Estimates for ideal, clean interfaces

Ag(110) on TiAl(001) by ML-predicted r2SCAN+rVV10 -> work of separation 3.19 J/m²
Fm-3m Co2MnSi(110) on Im-3m Li(110) by ML-predicted r2SCAN+rVV10 -> work of separation 2.1 J/m²
R-3m NiCl2(0001) on Pnma GeSe(100) by ML-predicted r2SCAN+rVV10 -> work of separation 0.29 J/m²
I4/mmm NbPd3(101) on Fm-3m PbTe(100) by ML-predicted r2SCAN+rVV10 (remark: this method failed a lab check: work of separation) -> work of separation 2.28 J/m²
PbTi3O7(001) on RbTmS2(0001) by ML-predicted r2SCAN+rVV10 -> work of separation 0.66 J/m²
TaSe3(10-1) on PtTe(0001) by ML-predicted r2SCAN+rVV10 -> work of separation 0.32 J/m²
Tc(0001) on NbAu2(10-10) by ML-predicted r2SCAN+rVV10 -> work of separation 5.24 J/m²
Ru(0001) on a LiTaO3(11−20) substrate by ML-predicted r2SCAN+rVV10 (remark: this method failed a lab check: a work of adhesion's change between two substrates) -> work of separation 1.6 J/m²